crystal  functional  contact potential [eV]
Pm-3m PdCu3(100) on Fm-3m HoS(100)  ML-r2SCAN+rVV10  2.42
YPt₂ (110) [Fd3̄m] on MoTe₂ (001) [P2₁/m]  ML-r2SCAN+rVV10  -0.66
I41/amd Sn(110) on Fm-3m Ag(110)  ML-r2SCAN+rVV10  0.32
Ru₇B₃ (0001) [P6₃mc] on Pd₃B (010) [Pnma]  ML-r2SCAN+rVV10  0.15
TaTe₂ (201̄) [C2/m] on Cu (111) [Fm3̄m], coincidence cell 3  ML-r2SCAN+rVV10  0.01
ScAl₃ (110) [Pm3̄m] on PdGe (011) [Pnma]  ML-r2SCAN+rVV10  -1.01
V₃S (110) [I4̄2m] on W₃B₄ (001) [Immm]  ML-r2SCAN+rVV10  -0.86
Na (110) [Im3̄m] on NiSb (0001) [P6₃/mmc], coincidence cell 2  ML-r2SCAN+rVV10  -1.87